formula	theory	remark	result
β-Al1.5In0.5O3/β-Al0.5Ga1.5O3 on β-Al0.25In0.25Ga1.5O3(010)	an ML model of a dielectric-dependent hybrid + SOC	this method failed a lab check	valence band discontinuity ΔEv (positive if higher in β-Al1.5In0.5O3) -0.34 eV
BiAlO3/Bi0.5La0.5GaO3 heterojunction (substrate: KTa0.5Nb0.5O3(001))	an ML model of a dielectric-dependent hybrid + SOC	this method failed a lab check	valence band discontinuity ΔEv (positive if higher in BiAlO3) -0.05 eV
KTa0.5Nb0.5O3/KNbO3 on CaZr0.75Hf0.25O3(001)	an ML model of a dielectric-dependent hybrid + SOC	this method failed a lab check	valence band discontinuity ΔEv (positive if higher in KTa0.5Nb0.5O3) -0.09 eV
β-Ga0.75Al1.25O3/β-In0.25Al0.75GaO3 heterojunction (substrate: β-Al0.75Ga1.25O3(001))	an ML model of a dielectric-dependent hybrid + SOC	this method failed a lab check	valence band discontinuity ΔEv (positive if higher in β-Al1.25Ga0.75O3) -0.22 eV
β-AlGaO3/β-AlGa0.5In0.5O3 heterojunction (substrate: β-In2O3(−201))	an ML model of a dielectric-dependent hybrid + SOC	this method failed a lab check	valence band discontinuity ΔEv (positive if higher in β-AlGaO3) -0.10 eV
SrHfO3/AgSbO3 heterojunction (substrate: PrScO3(001))	an ML model of a dielectric-dependent hybrid + SOC	this method failed a lab check	valence band discontinuity ΔEv (positive if higher in SrHfO3) -1.10 eV
BiAl0.5Sc0.5O3/KNb0.75Sb0.25O3 on KTaO3(001)	an ML model of a dielectric-dependent hybrid + SOC	this method failed a lab check	valence band discontinuity ΔEv (positive if higher in BiAl0.5Sc0.5O3) 0.72 eV
β-Al0.5In0.5GaO3/β-AlIn0.25Ga0.75O3 on β-Al0.5Ga1.5O3(−201)	an ML model of a dielectric-dependent hybrid + SOC	this method failed a lab check	valence band discontinuity ΔEv (positive if higher in β-Al0.5In0.5GaO3) 0.49 eV
β-Ga1.5Al0.5O3/β-In0.5Al0.5GaO3 heterojunction (substrate: β-Al1.25In0.5Ga0.25O3(−201))	an ML model of a dielectric-dependent hybrid + SOC	this method failed a lab check	valence band discontinuity ΔEv (positive if higher in β-Al0.5Ga1.5O3) -0.37 eV
β-In0.5Al0.5GaO3/β-Ga1.5Al0.5O3 heterojunction (substrate: β-Ga2O3(−201))	an ML model of a dielectric-dependent hybrid + SOC	this method failed a lab check	valence band discontinuity ΔEv (positive if higher in β-Al0.5In0.5GaO3) 0.42 eV
KNbO3/Ba0.5Sr0.5TiO3 on SrTiO3(001)	an ML model of a dielectric-dependent hybrid + SOC	this method failed a lab check	valence band discontinuity ΔEv (positive if higher in KNbO3) -0.33 eV
Y0.5Bi0.5Sc0.5In0.5O3/CaSn0.75Hf0.25O3 heterojunction (substrate: NdGaO3(001))	an ML model of a dielectric-dependent hybrid + SOC	this method failed a lab check	valence band discontinuity ΔEv (positive if higher in Y0.5Bi0.5Sc0.5In0.5O3) 1.77 eV
β-Ga1.25Al0.75O3/β-AlGaO3 heterojunction (substrate: β-Ga2O3(010))	an ML model of a dielectric-dependent hybrid + SOC	this method failed a lab check	valence band discontinuity ΔEv (positive if higher in β-Al0.75Ga1.25O3) 0.03 eV
β-Ga0.75Al1.25O3/β-Ga1.75In0.25O3 heterojunction (substrate: β-Al1.25In0.25Ga0.5O3(010))	an ML model of a dielectric-dependent hybrid + SOC	this method failed a lab check	valence band discontinuity ΔEv (positive if higher in β-Al1.25Ga0.75O3) -0.06 eV
β-In0.5Al0.5GaO3/β-Ga0.5Al1.5O3 heterojunction (substrate: β-Al0.5In0.25Ga1.25O3(−201))	an ML model of a dielectric-dependent hybrid + SOC	this method failed a lab check	valence band discontinuity ΔEv (positive if higher in β-Al0.5In0.5GaO3) 0.74 eV
β-Al0.25In0.5Ga1.25O3/β-Ga1.25Al0.75O3 heterojunction (substrate: β-Al1.5In0.25Ga0.25O3(001))	an ML model of a dielectric-dependent hybrid + SOC	this method failed a lab check	valence band discontinuity ΔEv (positive if higher in β-Al0.25In0.5Ga1.25O3) 0.32 eV
β-Al0.75In0.25GaO3/β-Al0.75Ga1.25O3 on β-Al1.5In0.5O3(001)	an ML model of a dielectric-dependent hybrid + SOC	this method failed a lab check	valence band discontinuity ΔEv (positive if higher in β-Al0.75In0.25GaO3) 0.01 eV
Ba0.5Pb0.5Hf0.75Ti0.25O3/LaScO3 on BaZrO3(001)	an ML model of a dielectric-dependent hybrid + SOC	this method failed a lab check	valence band discontinuity ΔEv (positive if higher in Ba0.5Pb0.5Hf0.75Ti0.25O3) 0.45 eV
YScO3/SrTiO3 on Sr0.5Pb0.5SnO3(001)	an ML model of a dielectric-dependent hybrid + SOC	this method failed a lab check	valence band discontinuity ΔEv (positive if higher in YScO3) -0.38 eV
BaGe0.5Ti0.5O3/YScO3 heterojunction (substrate: YScO3(001))	an ML model of a dielectric-dependent hybrid + SOC	this method failed a lab check	valence band discontinuity ΔEv (positive if higher in BaTi0.5Ge0.5O3) 0.03 eV
PbZr0.25Ti0.75O3/CaSnO3 on KNbO3(001)	an ML model of a dielectric-dependent hybrid + SOC	this method failed a lab check	valence band discontinuity ΔEv (positive if higher in PbZr0.25Ti0.75O3) 1.77 eV
β-Al0.5In0.25Ga1.25O3/β-Al0.75In0.25GaO3 on β-Al1.5In0.5O3(001)	an ML model of a dielectric-dependent hybrid + SOC	this method failed a lab check	valence band discontinuity ΔEv (positive if higher in β-Al0.5In0.25Ga1.25O3) 0.10 eV
La0.5Y0.5ScO3/PbHfO3 on KTa0.5Sb0.5O3(001)	an ML model of a dielectric-dependent hybrid + SOC	this method failed a lab check	valence band discontinuity ΔEv (positive if higher in La0.5Y0.5ScO3) -0.71 eV
LaScO3/Sr0.5Ba0.5TiO3 heterojunction (substrate: LaYO3(001))	an ML model of a dielectric-dependent hybrid + SOC	this method failed a lab check	valence band discontinuity ΔEv (positive if higher in LaScO3) -0.46 eV
SrHf0.75Ge0.25O3/LaGa0.75Sc0.25O3 on SrZrO3(001)	an ML model of a dielectric-dependent hybrid + SOC	this method failed a lab check	valence band discontinuity ΔEv (positive if higher in SrHf0.75Ge0.25O3) -0.45 eV
SrHfO3/BaGeO3 heterojunction (substrate: YScO3(001))	an ML model of a dielectric-dependent hybrid + SOC	this method failed a lab check	valence band discontinuity ΔEv (positive if higher in SrHfO3) -0.53 eV
β-Al1.25In0.5Ga0.25O3/β-Ga2O3 on β-Al0.75Ga1.25O3(−201)	an ML model of a dielectric-dependent hybrid + SOC	this method failed a lab check	valence band discontinuity ΔEv (positive if higher in β-Al1.25In0.5Ga0.25O3) 0.16 eV
β-Ga1.5Al0.5O3/β-Ga0.75Al1.25O3 heterojunction (substrate: β-Al0.5In0.5GaO3(001))	an ML model of a dielectric-dependent hybrid + SOC	this method failed a lab check	valence band discontinuity ΔEv (positive if higher in β-Al0.5Ga1.5O3) 0.23 eV
BaZrO3/Ba0.5Ca0.5Hf0.25Sn0.75O3 heterojunction (substrate: SrTiO3(001))	an ML model of a dielectric-dependent hybrid + SOC	this method failed a lab check	valence band discontinuity ΔEv (positive if higher in BaZrO3) 0.42 eV
β-Al1.25In0.25Ga0.5O3/β-AlIn0.25Ga0.75O3 on β-AlGaO3(010)	an ML model of a dielectric-dependent hybrid + SOC	this method failed a lab check	valence band discontinuity ΔEv (positive if higher in β-Al1.25In0.25Ga0.5O3) -0.07 eV
PbHfO3/LaAl0.5Y0.5O3 on BiAl0.25Sc0.75O3(001)	an ML model of a dielectric-dependent hybrid + SOC	this method failed a lab check	valence band discontinuity ΔEv (positive if higher in PbHfO3) 0.88 eV
β-Ga2O3/β-In0.5Al1.5O3 heterojunction (substrate: β-Al0.75In0.5Ga0.75O3(001))	an ML model of a dielectric-dependent hybrid + SOC	this method failed a lab check	valence band discontinuity ΔEv (positive if higher in β-Ga2O3) 0.34 eV